Predictions of a model fitted to DFT for known or invented materials (not simulated directly):

formula & symmetry & system & theory & remark & result \\
\hline
interface of K$_{x}$Ag$_{1-x}$NbO$_{3}$ (x = 0.5) with Ca$_{x}$Pb$_{1-x}$SnO$_{3}$ (x = 0.5), (001) orientation, at the in-plane lattice constant of SrTiO$_{3}$ & - & - & an ML model of a dielectric-dependent hybrid with spin–orbit coupling & this method failed a lab check & valence band offset (first layer relative to the second layer) -0.44 eV \\
Na$_{2}$BiCrF$_{8}$ & Cmmm, #65 & - & ML-HSE06 & - & predicted energy band gap 4.88 eV \\
bismuth telluride (0001)/titanium dioxide (110) [P4$_{2}$/mnm] interface & - & - & ML-r2SCAN+rVV10 & this method failed a lab check & work of interfacial separation 0.26 J m⁻² \\
amorphous Ta$_{13}$Te$_{57}$Se$_{30}$ (at.%) & - & - & ML-r2SCAN+rVV10 & a learned potential made the glass & Young modulus 21.1 GPa \\
ordered Mg$_{0.75}$Zn$_{0.25}$Se & P$\bar{4}$3m, #215 & Li replacing Mg & ML-HSE06 & further charges may be stable & (+/0) donor level above the valence band 0.28 eV \\
nickel(111) in contact with tantalum monoboride (111) & - & - & ML-r2SCAN+rVV10 & this method failed a lab check & work of separation (WoS) 4.83 J m⁻² \\
gold(111)/gallium arsenide (110) interface & - & - & ML-r2SCAN+rVV10 & this method failed a lab check & work of interfacial separation 1.21 J m⁻² \\
monolayer α-In$_{2}$Se$_{3}$ (tetrahedral indium down) supported on niobium carbide (100) & - & - & ML-r2SCAN+rVV10 & - & unrelaxed work of adhesion 0.48 J m⁻² \\